Machine-learning estimates for possibly hypothetical materials (not calculations)

Formula	Symmetry	Functional	Result
Zn3Cr2O8	Cmce	ML-r2SCAN+U	largest atomic moment 0.90 μB
tetragonal AgMg2GaTe4	P4/mmm	ML-r2SCAN, of the electrons alone, at long wavelengths	refractive index 3.09